Properties predicted by machine learning for materials that may not exist (not simulated directly)

ML-r²SCAN gives orthorhombic Ca3RhSi3 (space group Imm2, orthorhombic) a formation energy per atom of -0.7 eV/atom. ML-r²SCAN gives CdSe(000-1) contacted by Ta2Si a γ_int of 0.9 J m-2. ML-r2SCAN+rVV10 gives the HfN(100)–1L-WSSe (S side down) interface an unrelaxed separation energy per unit area of 1.4 J m-2. ML-GW (G0W0 from r2SCAN) gives K2Mo3Se18 (space group P21) a predicted band gap of 2.0 eV. ML-r2SCAN+rVV10 with HSE06 band edges predicts that Zn on Te's site in Na3Mg3Sc3TeSe8 (space group C2/m) (in the growth that favours it most) (remark: further charges may be stable) has a defect formation enthalpy with the Fermi energy at midgap of 1.8 eV. ML-HSE gives rhombohedral BaCa2MoO6 (space group R-3, rhombohedral) a high-frequency dielectric constant of 3.8. ML-r2SCAN+rVV10 gives amorphous Sb18As5Te45Se32 (remark: a learned potential made the glass) a ρ of 5.4 g cm⁻³. ML-r²SCAN predicts that YPt2Sn2 (space group C2/m) has a formation energy per atom of -0.9 eV/atom. ML-r2SCAN+rVV10 predicts that Cs2KBi (space group P63/mmc) has a bulk modulus B0 of 11 GPa. ML-r2SCAN+rVV10 gives the (001) surface plane of triclinic C15H12N2O6 (space group P-1, triclinic) an ionization potential of 5.9 eV. ML-HSE06+SOC gives the AlSb0.25As0.75/ZnTe heterojunction on GaSb(001) (remark: this method failed a lab check) a conduction-band offset (ZnTe minus AlAs0.75Sb0.25) of 0.6 eV. ML-r2SCAN+U and HSE06 predicts that cubic Sr2HoSbO6 (space group Fm-3m, cubic) has an ε(0) of 25. ML-r²SCAN gives a-Si58C42 (2.487 g/cc) (remark: a learned potential made the glass) a static relative permittivity of 15. ML-r2SCAN+rVV10 gives a bilayer of ThOCl (remark: this method failed a lab check) a separation work of 0.31 J m-2. ML-HSE predicts that an aluminum-on-germanium substitution in monoclinic ZnGeAsP (space group Cc, monoclinic) (remark: further charges may be stable) has a (0/−1) CTL above the VBM of 0.0 eV. ML-HSE gives cubic ZrTi5C6 (space group Pm-3m, cubic) a predicted band gap of 0.0 eV. ML-r²SCAN gives cubic Cs4NaHg3F12 (space group Im-3m, cubic) a plasma energy ħω_p of 1.2 eV. ML-r²SCAN predicts that hexagonal TiTaSnC (space group P63mc, hexagonal) has a plasma energy ħω_p of 5.0 eV. ML-r2SCAN with hybrid band edges predicts that a-Mg0.8Sc0.2O0.94N0.1 deposited on Ga2AsP (remark: a learned potential made the glass; this method failed a lab check) has a CBO (Mg0.8Sc0.2O0.94N0.1 minus Ga2AsP) of 1.1 eV. ML-HSE gives monoclinic ordered BiGa0.5Al0.5O3 (space group P21/c, monoclinic) a predicted band gap of 3.7 eV. ML-r²SCAN predicts that orthorhombic LiZn2GaS4 (space group Pna21, orthorhombic) has a r2SCAN-BTE orientationally averaged lattice thermal conductivity at 300 K in the isotopically pure limit of 13 W/mK. ML-r2SCAN+rVV10 predicts that amorphous Zr72Co16B12 oxide (remark: a learned potential made the glass) has a ρ of 5.2 g cm⁻³. ML-r²SCAN gives the (133) surface plane of orthorhombic BaIr2Ge2 (space group Fddd, orthorhombic) a work function Φ of 3.6 eV. ML-r2SCAN+rVV10 gives P63/mmc Li3P(10-11) on Imma Zn2SnO4(010) [spinel (110)] (remark: this method failed a lab check) an interface separation energy of 2.3 J m-2. ML-PBEsol+SOC gives monoclinic Co15Pt8Se4 (space group C2/m, monoclinic) a resistivity ρ at 300 K of 38 micro-ohm cm. ML-r2SCAN+rVV10 with HSE06 band edges predicts that a germanium interstitial in cubic GeB4Se8 (space group F-43m, cubic) (remark: further charges may be stable) has a (+1/0) CTL above the VBM of 0.8 eV. ML-r2SCAN+rVV10 predicts that the (10-12) surface plane of hexagonal Nd2DyThGe4 (space group P-6, hexagonal) has a work function Φ of 3.3 eV. ML-r²SCAN predicts that an isolated Hf solute atom in hexagonal Ti (space group P6/mmm, hexagonal) has a solution energy relative to the elemental solute of 0.2 eV. ML-r²SCAN predicts that monoclinic TaLa8S2 (space group C2/m, monoclinic) has a plasma energy ħω_p of 1.9 eV. ML-r²SCAN gives orthorhombic Ba3Zr2P3F23 (space group Pbcm, orthorhombic) (remark: without LO-TO splitting) a highest-frequency Γ mode without LO–TO splitting of 822 cm-1. ML-r²SCAN gives the (Ni_La + La_Ni) defect complex in tetragonal Ca3La3Cu4Ni2 (space group P-42m, tetragonal) (charge: 0) a defect formation energy E_form of a closely spaced antisite pair of 2.4 eV. ML-r²SCAN gives a neutral missing rhenium atom in rhombohedral Y2Re3In (space group R-3m, rhombohedral) (under rhenium-rich conditions) a formation energy of 2.0 eV.